- AuAc2As2O in C2/m, #12: ML-r2SCAN meta-GGA incompressibility 76 GPa